# ML estimates for real and hypothetical materials (not simulated directly)

[ML-r²SCAN] (11-20) N2 Sc3 Sn2 Ti1 surface [P3m1, #156]: work function φ = 3.25 eV
[ML-HSE06 with spin–orbit coupling] interface of In0.5Al0.5As0.5625P0.4375 with InxAl1−xAs (x = 0.75), coherently strained to (001)-oriented In0.75Al0.25As (remark: this method failed a lab check): conduction band step from In0.5Al0.5As0.5625P0.4375 to In0.75Al0.25As = -0.51 eV
[ML-r²SCAN] Hf6Pd16As7 [Fm-3m]: Drude plasma frequency = 2.15 eV
[ML-r2SCAN+rVV10] Al3Sc(111)/Mo-terminated cubic perovskite-structured SrMoO3(001) interface (remark: this method failed a lab check): ideal work of separation = 2.12 J/m^2